ML estimates for possibly hypothetical materials:

Task: estimate the ML-DFT-HSE06 result for tetragonal BeHgO2 (P-42c).
Answer: predicted band gap 2.0 eV

Q: What does ML-r2SCAN+rVV10 give for the 1L MoSSe (Se side down)/ZrSiTe interface?
A: The unrelaxed work of separation is 0.3 J/m².

Q: What does ML-DFT-r2SCAN give for Fe31Ge (Fm-3m)?
A: The shear modulus is 62 GPa.

Task: estimate the ML-DFT-r2SCAN result for rhombohedral F12SrTl6 (R-3) (remark: without LO-TO splitting).
Answer: highest zone-center phonon 429 cm-1